ML-r2SCAN gives CaZrIr<sub>2</sub>O<sub>6</sub> (Cmmm) a shear modulus of 73 GPa.
ML-HSE06 + spin-orbit coupling gives Si0.90625Sn0.09375/Ge0.96875Sn0.03125 on Ge(001) (remark: this method failed a lab check) a barrier height for electrons going from Si<sub>0.90625</sub>Sn<sub>0.09375</sub> to Ge<sub>0.96875</sub>Sn<sub>0.03125</sub> of 0.53 eV.